Estimated by a model fitted to DFT

## wurtzite AlN, iodine replacing a nitrogen atom paired with substitutional zirconium on the aluminum sublattice
ML-HSE06 results
remark: shallow levels aren't counted
transition level above valence band (0/-1): 5.14 eV

## rutile TiO2, Y on the Ti site paired with a Ti vacancy in the -5 charge state
ML-estimated r2SCAN results
long-range migration barrier: 2.02 eV

## zincite (ZnO), Ni at an interstitial site directly beside one Cl atom in an interstitial position
ML-estimated HSE06 results
remark: shallow levels aren't counted
ε(+3/+2) referenced to the valence band edge: 0.45 eV

## rock-salt MgO, single Be atom replacing Mg paired with interstitial Fe at nearest-neighbour distance
ML-predicted HSE06 results
binding energy (Fermi level at mid-gap): 0.88 eV

## monoclinic HfO2, S on the O site beside Br on the O site
estimated HSE06 results
energy lowering upon pairing, Br_O(+1) + S_O(0) → Br_O–S_O(+1): 0.49 eV

## InGaZnO4 (space group P2/m), Nb_Zn substitutional defect as a nearest neighbour of Hf occupying one Zn site, an ordered alloy
ML-estimated HSE06 results
binding energy of the complex formed via Hf_Zn(+2) + Nb_Zn(+3) → Hf_Zn–Nb_Zn(+5): -1.41 eV

## α-Al2O3, complex of the Sn-on-Al substitution and the V_Al defect at nearest-neighbour separation
ML-estimated HSE06 results
remark: shallow levels aren't counted
ε(-1/-2) referenced to the valence band edge: 1.6 eV

## alpha-quartz SiO2, F_O-C_i pair
ML-predicted HSE06 results
binding energy when E_F lies at the conduction band's bottom: -0.02 eV